Machine-learning estimates, not calculations

tetragonal MnIr (101)/L12 NbIr3 (100) interface
functional: ML-r²SCAN+rVV10
work of separation per unit area: 5.21 J/m²